Machine-learning estimates, not calculations

## zircon-type HfSiO4, C_O substitution paired with titanium at a hafnium site
ML-estimated HSE06 results
remark: shallow levels aren't counted
transition level for +5/+4 relative to the VBM: 1.62 eV

## silicon, complex of La on the Si site and a vacant Si site
estimated HSE06 results
binding energy with pair and constituents neutral: 3.89 eV

## β-Si3N4, 1NN complex of substitutional Mn on the Si site with C at a site normally held by Si
ML-HSE06 results
charge-conserving binding energy for C_Si(0) + Mn_Si(-2) → C_Si–Mn_Si(-2): 0.74 eV

## 4H-SiC, complex of the Fe_i defect and Bi substituting for Si at nearest-neighbour separation
ML-estimated HSE06 results
remark: shallow levels aren't counted
+2/+1 charge-state transition energy above the VBM: 1.4 eV

## HfO2 [Pca21], 1NN complex of the Zr_Hf substitutional defect with Sn occupying one Hf site
estimated HSE06 results
binding energy with pair and constituents neutral: 0 eV

## wurtzite GaN, Sc in place of one Ga atom paired with a Cl_i interstitial
ML-predicted HSE06 results
remark: shallow levels aren't counted
(0/-1) level measured from the valence band maximum: 2.47 eV

## α-Al2O3, complex of Ge substituting for Al and a Ta_Al substitution
surrogate HSE06 results
remark: shallow levels aren't counted
transition level above valence band (-2/-3): 7.58 eV

## monoclinic Ga2O3, Cl on O's site next to Ta on Ga's site
ML-predicted HSE06 results
binding energy (positive if they attract) (Cl_O(+1) + Ta_Ga(+1) → Cl_O–Ta_Ga(+2)): -0.68 eV